Machine-learning estimates, not calculations

Calculations on the -1 state of the La_Mg–V_Mg complex in MgO [Fm-3m] (rock-salt) with ML-predicted HSE06 yield a migration barrier of 3.08 eV.
Calculations on vacancy-mediated Bi_C (V_C partner) carrying total charge -2 in SiC [F-43m] (3C) with ML-estimated HSE06 yield a kinetic barrier to long-range diffusion of 4.96 eV.
Calculations on nitrogen migration by the interstitial mechanism in HfO2 [P21/c] (monoclinic, charge +1) with surrogate r2SCAN yield a diffusion barrier of 2.25 eV.
Calculations on the 0 state of Re in interstitial configuration in Al2O3 (θ-phase) with ML-estimated r2SCAN yield a migration enthalpy of 0.51 eV.
With estimated HSE06, we obtain for As interstitial in charge state 0 in ZnSe (zinc-blende) a kinetic barrier to long-range diffusion of 0.62 eV.
Calculations on Lu migration by the vacancy mechanism in ZrO2 [P21/c] (monoclinic, on Zr's site, paired with a vacancy of Zr, charge -5) with estimated r2SCAN yield a rate-limiting migration barrier of 2.6 eV.
With estimated r2SCAN, we obtain for P interstitial with charge 0 in Ge [Fd-3m] (diamond-cubic) a rate-limiting migration barrier of 0.48 eV.